Wherever a method is named below, the value is a machine-learned estimate of what it would give, not a calculation or measurement. Some random noise has been added.

For the relaxed separation energy per unit area for the Re(0001)/Pb-terminated PbTiO3(100) boundary decorated with an amount of F equivalent to 0.15 ML (remark: not checked against measurements), the ML-estimated r2SCAN meta-GGA value is 0.4 J m-2.
When the Pt(111)/baddeleyite-type HfO2(001) interface after the addition of an amount of F equivalent to 0.20 ML (remark: this method failed a lab check: a work of adhesion's change between two substrates) is treated with ML-estimated r²SCAN+rVV10, the interfacial work of separation (both surfaces relaxed, impurity retained by the one that binds it more strongly) is 1.5 J m-2.
Here the separation energy per unit area (after relaxation, impurity kept on the side that minimizes the energy) for an overlayer of Sr(001) on Ti-terminated TiB2(0001) with 4.5e14 atoms/cm² of H at the buried interface (remark: this method has passed no lab check, and failed one on pairs that react) is given by ML-estimated r²SCAN+rVV10 as 1.3 J m-2.
Question: For an interface holding Si at 3.0 atoms per nm² between Cr(110) and ThO2(110) (remark: this method failed a lab check: a work of adhesion's change between two substrates), what is the work of adhesion (energy per area to part the interface into relaxed surfaces, leaving the impurity where the energy is lower) in ML-estimated r²SCAN+rVV10? Answer: about 2.0 J m-2.
The ML-estimated r2SCAN meta-GGA prediction for the work of separation of Pd(001) on BaO-terminated BaTiO3(001) with 3.8 atoms/nm² of Ti trapped beneath the film (remark: not checked against measurements) is 1.3 J m-2.
We consider a layer of Re(0001) on a substrate of AlN(11-20) with Ti impurities at 7.5e14 cm⁻² sandwiched between them (remark: this method failed its lab check), for which the ML-estimated r²SCAN+rVV10 relaxed work of adhesion is 3.1 J m-2.
The relaxed separation work (lower of the values for leaving the impurity on the film or on the substrate) for Co(0001) in contact with Sr-terminated SrHfO3(101) across an interface containing 4.5 atoms of N per square nanometre (remark: this method failed a lab check: a work of adhesion's change between two substrates), according to ML-estimated r²SCAN+rVV10, is 1.4 J m-2.
Estimated interfacial work of separation for a layer of Al3Sc(111) on a substrate of Ta2C(0001) with an amount of F equivalent to 0.25 ML sandwiched between them (remark: not checked against measurements) (ML-estimated r2SCAN meta-GGA): about 2.1 J m-2.
ML-estimated r²SCAN+rVV10 | TiN(001) on Al-terminated V2AlC(0001) with 9.3e14 atoms/cm² of S where the two meet (remark: this method has passed no lab check, and failed one on pairs that react) | relaxed separation work | 1.4 J m-2
ML-estimated r2SCAN meta-GGA puts the work of separation (relaxed, with the impurity staying on whichever surface gives the lower energy) for Bi(0001) on GaN(10-10) with 9.1e14 atoms/cm² of F between them (remark: not checked against measurements) at about 0.58 J m-2.
The relaxed work of separation (impurity left on the energetically preferred surface) that ML-estimated r²SCAN+rVV10 assigns to an interface holding H at an areal density of 13.2 nm^-2 between Au(111) and TiO2-terminated SrTiO3(001) (remark: this method failed a lab check: a work of adhesion's change between two substrates) is 0.6 J m-2.
The value we adopt for the ML-estimated r²SCAN+rVV10 relaxed work of separation of RuAl(110) bonded to bixbyite-type In2O3(110) with S at an areal density of 12.4 nm^-2 in between (remark: this method failed a lab check: a work of adhesion's change between two substrates) is 0.44 J m-2.
ML-estimated r2SCAN meta-GGA | an overlayer of In(101) on MgF2(110) with a sheet density of 7.1e14 S atoms per cm² at the buried interface (remark: not checked against measurements) | interfacial work of separation (both surfaces relaxed, impurity retained by the one that binds it more strongly) | about 0.42 J m-2
The value we adopt for the ML-estimated r2SCAN meta-GGA work of adhesion (energy per area to part the interface into relaxed surfaces, leaving the impurity where the energy is lower) of α-cristobalite-type SiO2(101) covered first with P at a dose of 8.2e14 cm^-2 and then with Cr(110) (remark: not checked against measurements) is 0.1 J m-2.
Modelling the Co(0001)/LaScO3(100) interface with an amount of S equivalent to 0.57 ML (remark: this method failed a lab check: a work of adhesion's change between two substrates) with ML-estimated r²SCAN+rVV10, one finds that the relaxed work of separation (impurity left on the energetically preferred surface) is 0.6 J m-2.
